ML estimates for real and hypothetical materials (not calculations)

We ran ML-DFT (PBEsol) on a Mg₃Rh₂Sn₂(10-17) slab (R-3m) and found that its vacuum work function is 3.9 eV.